Surrogate-model predictions

| Formula | Space group | Case | Theory | Remark | Result |
|---|---|---|---|---|---|
| ZrO2 | P42/nmc | Nb_Zr bound to a nearest-neighbour Zr vacancy in the -3 charge state, tetragonal | surrogate r2SCAN | - | diffusion barrier 3.25 eV |
| hexagonal GaN | - | one In atom in place of a host Ga atom immediately neighbouring Hf on the Ga sublattice | ML-predicted HSE06 | - | binding energy of the neutral pair 0.02 eV |
| zinc-blende GaP | F-43m | vacancy left by a missing P atom paired with Cl occupying one P site at nearest-neighbour distance | estimated HSE06 | shallow levels aren't counted | ε(0/-1) − E_V 1.52 eV |
| silicon | - | single Co interstitial as a nearest neighbour of a single K interstitial | ML-HSE06 | - | complex binding energy, Co_i(+1) + K_i(+1) → Co_i–K_i(+2) -0.21 eV |
| o-HfO2 | Pca21 | nearest-neighbor pair of a zirconium atom occupying a hafnium site and potassium substituting for hafnium | estimated HSE06 | - | charge-neutral pair binding energy 0.03 eV |
| hexagonal La2O3 | P-3m1 | Li on La's site next to Sr on La's site | estimated HSE06 | - | binding energy of the complex formed via Li_La(+1) + Sr_La(-1) → Li_La–Sr_La(0) 0.69 eV |
| SnO | P4/nmm | migration of interstitial Mg, tetragonal, charge +2 | estimated r2SCAN | - | hopping barrier for long-range diffusion 0.69 eV |
| 4H-SiC | - | N_Si-Fe_i pair | surrogate HSE06 | - | binding energy (Fermi level at the conduction band's bottom) 1.73 eV |
| bulk hexagonal BN | - | W_B-V_B complex | estimated HSE06 | - | binding energy (attraction positive) for W_B(0) + v_B(-2) → W_B–v_B(-2) 3.68 eV |
| α-Al2O3 | - | Be substituting for Al paired with the Al vacancy | ML-predicted HSE06 | shallow levels aren't counted | -1/-2 transition level relative to the CBM (downward) 6.26 eV |
| alpha-quartz SiO2 | - | nearest-neighbor pair of an extra, interstitial oxygen atom and barium on the silicon site | ML-estimated HSE06 | - | pair binding energy at total charge +2 2.6 eV |
| rhombohedral LaAlO3 | - | Ni at an interstitial site next to C substituting for O | ML-predicted HSE06 | shallow levels aren't counted | location of ε(+3/+2) above the valence band edge 2.27 eV |